Estimates for ideal, clean interfaces

formula	functional	remark	ideal work of separation [J/m²]
Pd(001) on a MoB(110) substrate	estimated r2SCAN+rVV10	this method has passed no lab check, and failed one on pairs that react	4.16
Rh(111) on a GaN(10−10) substrate	estimated r2SCAN+rVV10	this method failed its lab check	2.52
Ag(111) on MnIr(101)	estimated r2SCAN+rVV10	-	2.71
Ta<sub>2</sub>C(01-11) on MgH<sub>2</sub>(101)	estimated r2SCAN+rVV10	this method failed a lab check: work of separation	2.11